# A fitted model's guesses (not simulated directly)

[ML-r2SCAN+rVV10 with HSE06 band edges] CuAu(101) on Hf-ended SrHfO3(101) (orthorhombic perovskite structure): electron injection barrier = 2.90 eV
[ML-hybrid DFT (HSE06)] SrZnPF in No. 43, (1 1 0) surface plane, from the bulk band edges: valence band maximum below the vacuum level = 4.20 eV